Machine-learning estimates, not calculations

Task: estimate the ML-HSE06 result for the +3 state of vacancy-mediated Co_C (V_C partner) in 3C-SiC.
Answer: long-range migration barrier 6.24 eV

Q: What does surrogate r2SCAN give for interstitial B atoms in charge state -1 in WSe2 in P63/mmc (bulk 2H)?
A: The migration enthalpy is 1.25 eV.

Q: What does estimated r2SCAN give for La migration by the interstitial mechanism in ZnS in F-43m (zinc-blende, charge +3)?
A: The diffusion barrier is 1.24 eV.

Task: estimate the ML-r2SCAN result for W_int carrying total charge +2 in Si in Fd-3m (diamond-cubic).
Answer: migration enthalpy 1.63 eV

Q: What does ML-HSE06 give for Te atom at an interstitial site carrying total charge -2 in ZrO2 in P42/nmc (tetragonal)?
A: The rate-limiting migration barrier is 1.28 eV.

Task: estimate the ML-HSE06 result for substitutional Zr on the Ga sublattice diffusing with a Ga vacancy in the -2 charge state in GaN (wurtzite).
Answer: energy barrier for diffusion (excluding formation) 2.47 eV

Q: What does ML-r2SCAN give for Sb migration by the interstitial mechanism in Si3N4 in P63/m (β-phase, charge -1)?
A: The long-range migration barrier is 0.35 eV.

Task: estimate the estimated HSE06 result for the Cl_As-V_As pair [-1] in GaAs (zinc-blende).
Answer: migration enthalpy 2.94 eV

Task: estimate the ML-r2SCAN result for the +2 state of interstitially diffusing Be in GaP in F-43m (zinc-blende).
Answer: activation energy for migration 0.82 eV

Q: What does estimated HSE06 give for vacancy-mediated Fe diffusion in Sc2O3 in Ia-3 (bixbyite, on Sc's site, paired with a vacancy of Sc, charge -3)?
A: The migration barrier is 2.3 eV.

Q: What does ML-estimated r2SCAN give for interstitially diffusing Cd [+2] in AlN (wurtzite)?
A: The migration enthalpy is 0.92 eV.

Task: estimate the surrogate r2SCAN result for Sn migration by the interstitial mechanism in Si2N2O in Cmc21 (orthorhombic, charge 0).
Answer: energy barrier for diffusion (excluding formation) 0.89 eV

Task: estimate the surrogate r2SCAN result for Pt_Rh + V_Rh complex in Rh (fcc).
Answer: migration energy 1.91 eV

Task: estimate the ML-estimated HSE result for vanadium diffusing interstitially in tetragonal GeO2 in P4_2/mnm, no. 136 (rutile, q=+4).
Answer: migration barrier 0.97 eV

Q: What does surrogate r2SCAN give for substitutional As on the O sublattice diffusing with a O vacancy in the -1 charge state in Ga2O3 (β-phase)?
A: The diffusion barrier is 3.63 eV.

Q: What does estimated r2SCAN give for Au-site Hf with an adjacent Au vacancy in Au (fcc)?
A: The rate-limiting migration barrier is 1.14 eV.

Task: estimate the ML-estimated r2SCAN result for interstitial Fe atoms carrying total charge +1 in orthorhombic YF3.
Answer: migration barrier 1.2 eV

Q: What does surrogate r2SCAN give for P_O with a neighbouring V_O in the +1 charge state in HfO2 in Pca21 (polar orthorhombic)?
A: The migration barrier is 1.68 eV.